{"compound": "delta-FeAl₃Si₂", "space_group": "Pbcn", "method": "ML-r²SCAN", "shear wave velocity [km/s]": 4.94}
{"compound": "SrNiIrAs₂", "space_group": "I-4m2", "method": "ML-r²SCAN", "shear wave velocity [km/s]": 1.76}